## MnScGaS4 (Pnma), at 300 K
ML-r²SCAN results
volumetric heat capacity at constant volume: 1.83 MJ/(m³ K)

## rhombohedral MgGe(AlO<sub>3</sub>)<sub>2</sub> (R-3), at a temperature of 300 K
ML-r²SCAN results
volumetric heat capacity at constant volume: 2.96 MJ/(m³ K)

## monoclinic ordered Y<sub>2</sub>Zr<sub>0.25</sub>Ti<sub>0.75</sub>O<sub>5</sub> (P2<sub>1</sub>/c), at a temperature of 300 K
ML-r²SCAN results
volumetric heat capacity at constant volume: 2.49 MJ/(m³ K)

## rhombohedral AsSF (R3m), at a temperature of 300 K
ML-r2SCAN+rVV10 results
volumetric heat capacity at constant volume: 1.72 MJ/(m³ K)

## orthorhombic K<sub>3</sub>ScSb<sub>2</sub> (Ibam), at a temperature of 300 K
ML-r2SCAN+rVV10 results
volumetric heat capacity at constant volume: 1.02 MJ/(m³ K)

## Bi4Te3O3 (Pmc21), at 300 K
ML-r2SCAN+rVV10 results
volumetric heat capacity at constant volume: 1.59 MJ/(m³ K)

## monoclinic Na<sub>3</sub>Y<sub>2</sub>TiTe<sub>6</sub> (C2/m), at a temperature of 300 K
ML-r2SCAN+rVV10 results
volumetric heat capacity at constant volume: 1.34 MJ/(m³ K)

## cubic Cr<sub>4</sub>GeS<sub>8</sub> (F-43m), at a temperature of 300 K
ML-r2SCAN+rVV10 results
volumetric heat capacity at constant volume: 1.97 MJ/(m³ K)

## hexagonal Rb<sub>2</sub>Se<sub>2</sub> (P-62m), at a temperature of 300 K
ML-r2SCAN+rVV10 results
volumetric heat capacity at constant volume: 1.05 MJ/(m³ K)

## trigonal FrLuCd<sub>2</sub>Se<sub>4</sub> (P3m1), at a temperature of 300 K
ML-r2SCAN+rVV10 results
volumetric heat capacity at constant volume: 1.32 MJ/(m³ K)

## orthorhombic Ca<sub>2</sub>VO<sub>4</sub>Cl (Pbcm), at a temperature of 300 K
ML-r²SCAN results
volumetric heat capacity at constant volume: 2.11 MJ/(m³ K)

## triclinic Cs<sub>2</sub>CrNi<sub>2</sub>I<sub>3</sub>F<sub>6</sub> (P-1), at a temperature of 300 K
ML-r2SCAN+U results
volumetric heat capacity at constant volume: 1.60 MJ/(m³ K)

## cubic Y<sub>2</sub>SnSe<sub>4</sub> (Fd-3m), at a temperature of 300 K
ML-r2SCAN+rVV10 results
volumetric heat capacity at constant volume: 1.31 MJ/(m³ K)

## K2Fe4O3F9 (P21), at 300 K
ML-r2SCAN+U results
volumetric heat capacity at constant volume: 2.60 MJ/(m³ K)

## YNbO4 (P2/c), at 300 K
ML-r²SCAN results
volumetric heat capacity at constant volume: 2.57 MJ/(m³ K)

## triclinic ordered Sr<sub>0.5</sub>Ca<sub>2.5</sub>In<sub>2</sub>MoO<sub>9</sub> (P-1), at a temperature of 300 K
ML-r²SCAN results
volumetric heat capacity at constant volume: 2.60 MJ/(m³ K)

## monoclinic LiCaMnV<sub>2</sub>(PO<sub>4</sub>)<sub>3</sub> (Cc), at a temperature of 300 K
ML-r2SCAN+U results
volumetric heat capacity at constant volume: 2.44 MJ/(m³ K)

## orthorhombic Mg<sub>3</sub>CuTe<sub>2</sub>Se<sub>2</sub> (Cmc2<sub>1</sub>), at a temperature of 300 K
ML-r2SCAN+rVV10 results
volumetric heat capacity at constant volume: 1.40 MJ/(m³ K)

## monoclinic UGeNb<sub>2</sub>O<sub>10</sub> (P2<sub>1</sub>/m), at a temperature of 300 K
ML-r²SCAN results
volumetric heat capacity at constant volume: 2.36 MJ/(m³ K)

## KPtO2 (Cmcm), at 300 K
ML-r2SCAN+U results
volumetric heat capacity at constant volume: 1.83 MJ/(m³ K)

## tetragonal SrGd<sub>3</sub>Y<sub>3</sub>Br<sub>6</sub>O<sub>7</sub> (P4mm), at a temperature of 300 K
ML-r²SCAN results
volumetric heat capacity at constant volume: 1.74 MJ/(m³ K)

## AsP (R3m), at 300 K
ML-r2SCAN+rVV10 results
volumetric heat capacity at constant volume: 1.76 MJ/(m³ K)

## orthorhombic LiAg<sub>3</sub>S<sub>2</sub> (Ibam), at a temperature of 300 K
ML-r²SCAN results
volumetric heat capacity at constant volume: 1.93 MJ/(m³ K)

## tetragonal scandium pyrogermanate (P4<sub>3</sub>2<sub>1</sub>2), at a temperature of 300 K
ML-r²SCAN results
volumetric heat capacity at constant volume: 2.57 MJ/(m³ K)

## tetragonal Gd<sub>2</sub>Cu<sub>5</sub>B<sub>4</sub>O<sub>14</sub> (P-4), at a temperature of 300 K
ML-r²SCAN results
volumetric heat capacity at constant volume: 2.69 MJ/(m³ K)

## monoclinic Sr<sub>4</sub>MnSi<sub>8</sub>Ge<sub>3</sub>S<sub>24</sub> (P2/c), at a temperature of 300 K
ML-r2SCAN+U results
volumetric heat capacity at constant volume: 1.54 MJ/(m³ K)

## orthorhombic KMn<sub>2</sub>F<sub>7</sub> (Cmce), at a temperature of 300 K
ML-r2SCAN+U results
volumetric heat capacity at constant volume: 2.50 MJ/(m³ K)

## DyAg3Fe4O12 (Im-3), at 300 K
ML-r2SCAN+U results
volumetric heat capacity at constant volume: 3.08 MJ/(m³ K)

## Rb4NaCuO3 (C2/m), at 300 K
ML-r²SCAN results
volumetric heat capacity at constant volume: 1.65 MJ/(m³ K)

## monoclinic BaV<sub>6</sub>Fe<sub>3</sub>Ag<sub>3</sub>BO<sub>24</sub> (P2<sub>1</sub>/c), at a temperature of 300 K
ML-r²SCAN results
volumetric heat capacity at constant volume: 2.36 MJ/(m³ K)

## tetragonal ordered Cd<sub>0.5</sub>Mg<sub>0.5</sub>SnSb<sub>2</sub> (I-4), at a temperature of 300 K
ML-r2SCAN+rVV10 results
volumetric heat capacity at constant volume: 1.16 MJ/(m³ K)

## AgCuF6 (P-1), at 300 K
ML-r²SCAN results
volumetric heat capacity at constant volume: 2.80 MJ/(m³ K)